crystal & space group & case & method & remark & result \\
\hline
InAs$_{0.375}$P$_{0.625}$/In$_{0.75}$Al$_{0.1875}$Ga$_{0.0625}$As$_{0.6875}$Sb$_{0.3125}$ interface (substrate: InAs(001)) & - & - & ML-HSE06 with spin–orbit coupling & this method failed a lab check & conduction band lineup (In$_{0.75}$Al$_{0.1875}$Ga$_{0.0625}$As$_{0.6875}$Sb$_{0.3125}$ measured from InAs$_{0.375}$P$_{0.625}$) 0.07 eV \\
Na$_2$ZnSnS$_4$ & No. 121 & at a temperature of 300 K & ML-DFT (r2SCAN) & - & k$_L$ (no isotope scattering) 1.83 W m-1 K-1 \\
BeSiAsP & Cc & Cr on Si's site & ML-DD-RSH-CAM & further charges may be stable & (+/0) CTL above the VBM 0.01 eV \\
Ba$_2$CaWO$_6$(110) (I4/m) covered by Ca(100) (Fm-3m) & - & - & ML-r2SCAN+rVV10 with HSE06 band edges & this method failed a lab check & electron barrier height 0.10 eV \\
Mn$_2$FePt & No. 123 & (201) surface & ML-DFT (r2SCAN) & - & specific surface energy 1.97 J/m² \\
amorphous Al44Ti20Zr19Si17 oxynitride with 6% N & - & - & ML-r2SCAN+rVV10 & a learned potential made the glass & E$_{form}$ -3.14 eV atom⁻¹ \\
ZrSbSi & No. 62 & - & ML-r2SCAN, quasi-harmonic to first order & - & α$_V$/3 at 300 K (r2SCAN) 10.0 ppm/°C \\
CdFe2Sb2(PO4)6 & R-3 & (11-20) surface, from the bulk band edges & ML-r2SCAN+U & - & ionization energy 9.60 eV \\